Estimates, from a fitted model

# ML-estimated band gap [electronvolts]; ML-estimated θ_D [kelvin]
Bi2 Nd4 O9: 2.9 300
Nd3Co4.6Mn0.4O12: 1.1 453
B4 Gd2 O12 Sr3 (Pna21, #33): 6.2 448
Mg1 Nd1 O1 S1: 1.8 383
Ce0.96Gd0.04ClO: 3.1 324
Cd1 Ce1 O11 P3 Rb1: 3.2 386
Ba3 S7 Si2: 3.9 237
LiGa0.76In0.24Te2: 1.9 188
CuGa0.43In0.57Te2: 1.1 209
Cs2Fe3Se6Cu: 0.60 169
Cs2Zn0.23Hg5.77S7: 1.7 147
B1 S3 Y1: 2.9 352
Hg1 Lu2 Se4 (Fd-3m, #227): 1.2 171
Sr3Te2MoO10: 3.6 295
Ca0.4CoO4Sm1.6: 2.3 424
Ca1 Co2 O8 V2: 1.8 440
F21 Fe3 Ir2 Mg11 O9: 2.3 486
CsInS1.75O0.25: 3.1 168
Ag2 Cd1 S4 Si1: 2.7 230
GeTe0.98S0.02: 0.66 212
Ba0.8Eu0.2Na2SnS4 (I-42d, #122): 2.5 228
CuO0.94F0.06: 1.6 352
Cl3 Ir3 O11 P2 Pb3: 2.7 241
GaAs0.7Bi0.3: 0.39 272
LaCl2.85Br0.15: 6.6 231
Bi2 Mn1 S4: 0.8 190
Eu2MgSnO6: 2.9 449
Hf3 Lu4 O12: 5.4 419
Ag0.7Na0.3ScP2S6: 2.2 242
Ga1.97Al0.03Te3: 1.1 193
Cmc21 SmGaPb2Se5: 1.5 190
Ce3 I1 Ir2 Se8: 0.8 203